Provenance: each value below was estimated by a machine-learned model emulating the named method, and none was calculated or measured. Some random noise has been added.

The ML-predicted r2SCAN+rVV10 interfacial work of separation (both surfaces relaxed, impurity retained by the one that binds it more strongly) for Al(001)/β-gallia-type Ga2O3(010) with 5.8e14 F atoms per square centimetre between film and substrate (remark: this method failed a lab check: a work of adhesion's change between two substrates) is 2.33 J/m2.
The short answer is that the ML-predicted HSE06 defect-defect binding energy for the nearest-neighbour pair of one F atom in an interstitial position and an interstitial Pt atom in SiGe, ordered as zinc blende (the real alloy is random) (remark: all defects neutral) is 1.15 eV.
Modelling the RuAl(110)/LaAlO3(10-14) (rhombohedral perovskite structure) boundary decorated with an amount of H equivalent to 3/4 ML (remark: this method failed a lab check: a work of adhesion's change between two substrates) with ML-predicted r2SCAN+rVV10, one finds that the relaxed adhesion energy (work per area to split the interface, minimized over which surface keeps the impurity) is about 1.5 J/m².
Within ML-predicted HSE06, the binding energy (drop in energy from two distant neutral defects to one neutral pair) for a substitutional O atom and a single Pt interstitial on neighbouring sites in Si (Fd-3m) comes to 2.2 eV.
The value we adopt for the ML-predicted HSE06 defect-pair binding energy of GaP with one Fe atom in an interstitial position sitting right next to O at a site normally held by P (remark: all defects neutral) is 1.3 eV.
The ML-predicted r2SCAN value of the segregation energy (minimum dopant energy over interface sites minus its energy within the semiconductor) for the Ge_Si substitutional defect sitting between the BaSi6 film and the Si(001) surface (remark: an idealized interface) is -0.05 eV.
The value we adopt for the ML-predicted HSE06 binding energy of a single Hf interstitial adjacent to the Cr-on-Ge substitution in SiGe (F-43m) (remark: all defects neutral) is 2.2 eV.
The ML-predicted r2SCAN number for the interface segregation energy (referenced to the dopant inside the semiconductor, negative if the best interface site attracts it) of TiNi2Ga (relaxed from COD 1522461) on Si(001) with an interstitial N atom at the interface (remark: an idealized interface) is about -1.89 eV.
Applied to the As_O substitutional defect paired with Te substituting for O at nearest-neighbour distance in hexagonal La2O3 (remark: all defects neutral), ML-predicted HSE06 gives the defect-pair binding energy as -0.52 eV.
ML-predicted r2SCAN+rVV10 film-substrate work of separation (including relaxation, with the impurity remaining on the surface where it is more stable) for a film of Sc(0001) on spinel-type MgAl2O4(001) with an amount of Mg equivalent to 1.40 ML at the interface (remark: this method failed a lab check: a work of adhesion's change between two substrates): 0.35 J/m2.
ML-predicted HSE06 predicts the pair dissociation energy (energy needed to split the neutral pair into isolated neutral defects) for a pair of adjacent defects in SiGe comprising Br occupying one Si site and the Ag_i defect to be 1.8 eV.
